Estimated by a model fitted to DFT

We ran ML-estimated HSE06 on N at a site normally held by O and an interstitial Cr atom side by side in polar orthorhombic HfO2 (remark: shallow levels aren't counted) and found that its ε(+7/+6) above the valence band maximum is 0.77 eV.
When Ni at an interstitial site and an extra Na atom between lattice sites side by side in β-Ga2O3 is calculated with ML-HSE06, the reaction energy gain for Na_i(+1) + Ni_i(+1) → Na_i–Ni_i(+2) is -0.32 eV.
We ran ML-estimated HSE06 on a nearest-neighbor pair of a missing Ge atom and substitutional Ag on the Ge sublattice in Ge-I and found that its binding energy of the complex formed via Ag_Ge(0) + v_Ge(-1) → Ag_Ge–v_Ge(-1) is 2.29 eV.
We ran ML-estimated HSE06 on the 1NN complex of the Si-on-Ge substitution with K at an interstitial site in α-quartz GeO2 (remark: shallow levels aren't counted) and found that its E(+1/-1) − E_VBM is 4.69 eV.
When the nearest-neighbour pair of an interstitial Cl atom and In at a site normally held by Ga in wurtzite GaN is calculated with ML-HSE06, the binding energy of the pair in charge state -1 is 0.23 eV.
When the As_O-V_O pair [+1] in ZnO [P63mc] (wurtzite) is calculated with ML-predicted r2SCAN, the migration barrier is 1.98 eV.
We ran surrogate HSE06 on the nearest-neighbour configuration of S on the O sublattice and substitutional Si on the Ti site in anatase TiO2 and found that its binding energy of the pair in charge state +2 is 0.87 eV.
We ran surrogate HSE06 on Au on Si's site next to Te on Si's site in 4H-SiC and found that its binding energy (positive if they attract) (Au_Si(-2) + Te_Si(+2) → Au_Si–Te_Si(0)) is 1.86 eV.